A fitted model's guesses for materials that may not exist:

ordered Rb2Te1.5S1.5C14 in P1 by ML-r2SCAN+rVV10 => atomisation energy per atom 6.41 eV per atom
ordered ScTe0.25Se0.5S0.25 in P2/m by ML-r2SCAN => atomisation energy per atom 5.02 eV per atom
PuNp2BiMo2O12 in Pmm2 by ML-r2SCAN => atomisation energy per atom 6.05 eV per atom
Ca2Rh3Sb in R-3m by ML-r2SCAN => atomisation energy per atom 4.52 eV per atom
AgPd2As in Cm by ML-r2SCAN => atomisation energy per atom 3.68 eV per atom
MgRh10Ga4Si5 in P4/mmm by ML-r2SCAN => atomisation energy per atom 5.27 eV per atom
BaCu4Au8 in Cmmm by ML-r2SCAN => atomisation energy per atom 3.67 eV per atom
LaSc5Al3Pd15 in Amm2 by ML-r2SCAN => atomisation energy per atom 4.90 eV per atom
Cs2KNp3O12 in Pm by ML-r2SCAN => atomisation energy per atom 5.38 eV per atom
Dy2Ga12Al5 in R-3m by ML-r2SCAN => atomisation energy per atom 3.36 eV per atom
CaLa11Sb8As4 in P-3m1 by ML-r2SCAN+rVV10 => atomisation energy per atom 5.08 eV per atom
Ce6GeAuC in P21/c by ML-r2SCAN => atomisation energy per atom 4.82 eV per atom
Y2Fe5AlO2 in Pmmm by ML-r2SCAN => atomisation energy per atom 5.06 eV per atom
Ca2FeH6 in Fm-3m by ML-r2SCAN => atomisation energy per atom 3.14 eV per atom
Sr2PdGa in P21/m by ML-r2SCAN => atomisation energy per atom 3.17 eV per atom
YNi7Cu5 in Cm by ML-r2SCAN => atomisation energy per atom 4.38 eV per atom